Read every value below as a machine-learned estimate of what the stated method would give, not as a calculation or measurement. Some random noise has been added.

Estimated HSE06 puts the sequential binding energy (energy with which the preformed neutral cluster holds one further neutral interstitial) for the complex formed when the Pt interstitial joins a monovacancy with four C substituted in its first shell in Si at 1.4 eV.
Evaluating the capture energy (drop in energy on adding one neutral interstitial to the neutral cluster) for the defect in germanium made by adding the O_i defect to a vacancy with three N on neighbouring lattice sites with estimated HSE06 gives about 1.1 eV.
The estimated r2SCAN+rVV10 number for the relaxed work of adhesion of SrO(110) (rock salt structure) covered first with 1.2e15 N atoms per square centimetre and then with Ru(0001) (remark: this method failed a lab check: a work of adhesion's change between two substrates) is 1.23 J/m2.
Density functional theory with estimated HSE06 puts the pair binding energy (neutral charge states, negative if unbound) for the S interstitial immediately neighbouring the Cu interstitial in ZnSe (F-43m) at about 1.86 eV.
The short answer is that the estimated r2SCAN segregation energy per atom (most stable interface position minus a position inside the semiconductor) for an interface between Cu2As and Si(001) containing an interstitial Mn atom (remark: an idealized interface) is -0.7 eV.
Estimated HSE06 | substitutional Se on the Si site in the first coordination shell of one W atom in place of a host Si atom in SiGe (F-43m) (remark: all defects neutral) | pair binding energy | 1.7 eV
The short answer is that the estimated r2SCAN dopant segregation energy for a substitutional Be atom at the buried interface of YGa6-covered Si(111) (remark: an idealized interface) is -1.2 eV.
The entry for Cl at an interstitial site at the junction of Y5Ge3 and Si(111) (remark: an idealized interface) records the estimated r2SCAN minimum segregation energy (interface minus semiconductor interior, at the most favourable site) as about -5.0 eV.
The predicted capture energy (drop in energy on adding one neutral interstitial to the neutral cluster) for the Cr interstitial attached to a complex of one vacancy and one Bi on adjoining lattice sites in germanium, using estimated HSE06, is 2.65 eV.
For the neutral-pair binding energy (positive when the pair is more stable than its separate neutral parts) of the N vacancy in wurtzite AlN after capturing one vanadium atom in an interstitial position, estimated HSE06 yields 2.8 eV.
For the 1NN complex of Cu at a site normally held by Ge with a vacant Si site in SiGe, ordered as zinc blende (the real alloy is random), estimated HSE06 gives the neutral complex binding energy as 1.5 eV.
